Surrogate-model predictions for known or invented materials (not first-principles results)

At the ML-r2SCAN level, the (110) surface of CsBr (caesium bromide) (Pm-3m, No. 221) shows a valence band maximum below the vacuum level of 5.6 eV.
According to ML-r2SCAN+rVV10, Al2 O6 V3(20-1) (C2/m, No. 12) has a valence band maximum below the vacuum level of 2.6 eV.
At the ML-r2SCAN level, Au2 La12 Mo1 O24(001) (P4/nmm, No. 129) shows a valence band maximum below the vacuum level of 5.5 eV.
According to ML-r2SCAN, the (001) surface of V2Te2O9 (P21/c) has a valence band maximum below the vacuum level of 7.7 eV.
At the ML-r2SCAN level, the (120) surface of SrZnGa2S5 (Pca21) shows a valence band maximum below the vacuum level of 5.7 eV.
According to ML-r2SCAN+U, the (100) surface of ZrWO4 (Cmmm) has a valence band maximum below the vacuum level of 4.9 eV.
At the ML-r2SCAN+U level, Al3 Cr1 O6(100) (P2_1/m, No. 11) shows a valence band maximum below the vacuum level of 6.1 eV.
At the ML-r2SCAN+rVV10 level, Au2 In1 O4 Sc1(10-14) (R-3m, No. 166) shows a valence band maximum below the vacuum level of 5.1 eV.